ML estimates for known or invented materials:

Cu$_3$Pd$_4$Y$_2$Zn (space group P$\bar{4}$m2) / ML-DFT (r2SCAN) / permittivity at 633 nm (ε1): -6.3
Co4Ag3BiAu8 (space group P4/mmm) / ML-DFT (r2SCAN) / interband ε2 (3 eV): 9.9
GaMgPS (space group R3m) / ML-DFT (r2SCAN) / vibrational free energy (298 K): 9 meV/atom
B$_4$GeO$_7$ (space group P$\bar{1}$) / ML-DFT (r2SCAN) / predicted least direct gap slope with log volume: 0.64 eV